Approximate values: calculated results with some random noise added.

Approximate r2SCAN+rVV10 with HSE06 band edges Schottky barrier height for electrons for a cubic ZrN(100) contact on rhombohedral GeSb2Te4(0001) (remark: this method failed a lab check: a barrier's change between two metals on one substrate): about -0.22 eV.
Note that the approximate r2SCAN+rVV10 with HSE06 band edges Schottky barrier height for electrons for the ZrC(100)/ML SnS contact (remark: the sheet didn't stay whole; this method failed a lab check: a barrier's change between two contacts, against spectra) is about 1.11 eV.
The approximate r2SCAN with HSE06 band edges result for the Schottky barrier height for electrons of a Cu/CdS(10-10) Schottky junction (remark: this method failed a lab check: a barrier's change between two contacts on one III–V crystal; this method failed a lab check: a barrier's change between two nitrides or other such compounds on Si or Ge) is about -0.08 eV.
If you need the Schottky barrier height for electrons for TiSi2 on Si(111), with segregated Ga (remark: this method failed its lab check), approximate r2SCAN with HSE06 band edges gives 0.19 eV.
Going by approximate r2SCAN+rVV10 with HSE06 band edges, the Schottky barrier height for electrons for an Ag(001) coating on NaF(110) should be about 3.93 eV.
Applied to an AuAl2/Ge(111) Schottky junction (remark: this method failed its lab check), approximate r2SCAN with HSE06 band edges gives the Schottky barrier height for electrons as 0.54 eV.
For the Schottky barrier height for electrons for a NiGe/Si(001) Schottky junction, the approximate r2SCAN with HSE06 band edges value is about 0.67 eV.
